Surrogate-model predictions

surrogate r2SCAN+rVV10 gives Ti₂AlC(0001) [P6₃/mmc] grown on ditungsten carbide (010) [Pbcn] a work of separation of 5.16 J/m². surrogate r2SCAN+rVV10 predicts that BaPdS₂(110) [Cmcm] grown on dysprosium oxytelluride (101) [I4/mmm] has a work of separation of 0.88 J/m². surrogate r2SCAN+rVV10 predicts that TaNi₃(010) [Pmmn] grown on GST124(0001) [R3̄m] (remark: this method failed a lab check: work of separation) has a work of separation of 2.21 J/m². surrogate r2SCAN+rVV10 predicts that the interface between zinc(0001) and gallium oxide (0001) (corundum structure) (remark: this method failed a lab check: a work of adhesion's change between two substrates) has a work of separation of 1.15 J/m². surrogate r2SCAN+rVV10 gives the interface between AgMg(110) and zirconium carbide (001) (rock salt structure) (remark: this method has passed no lab check, and failed one on pairs that react) a work of separation of 1.57 J/m². surrogate r2SCAN+rVV10 predicts that triiron silicide (110) [Fm3̄m] grown on aluminum(110) [Fm3̄m] has a work of separation of 3.14 J/m². surrogate r2SCAN+rVV10 predicts that titanium aluminide (101) [P4/mmm] grown on calcium hexafluoroplatinate (011̄2) [R3̄] (remark: this method failed a lab check: work of separation) has a work of separation of 3.91 J/m². surrogate r2SCAN+rVV10 gives tantalum disulfide (0001) [P6₃/mmc] grown on Ag₂GeS₃(010) [Cmc2₁] (remark: this method failed a lab check: work of separation) a work of separation of 0.35 J/m².